Hi all, just a reminder that the ML-estimated lattice constant a of tetragonal Ho$_{2}$Se$_{2}$O$_{7}$ (P4$_{2}$/ncm) is 6.78 Angstrom.

Lab notebook, p. 12: hexagonal Y$_{2}$Lu (P6/mmm), ML-estimated lattice parameter a = 0.4277 nm

tetragonal Ho$_{2}$FeAl$_{4}$Sn$_{2}$ [I4/mmm] exhibits an ML-estimated lattice constant a of 4.064 angstroms.